Estimates, from a fitted model

For each compound: ML-estimated thermal conductivity k [W/(cm K)]; ML-estimated highest Γ-point phonon frequency [wavenumbers]
In5 O8 Rb1 = 0.058 660
MnAg4Sb2Se6 = 0.00282 230
Fe4CoSi0.9Ga0.1B2 = 0.126 600
As2 Ba1 Sn1 = 0.0167 230
Zn0.74Cd0.26S (No. 216) = 0.065 320
Bi1 Cs3 O3 (No. 160) = 0.0057 540
Ba1 Cd5 Sb4 (No. 164) = 0.0099 140
CaScFe4 = 0.145 320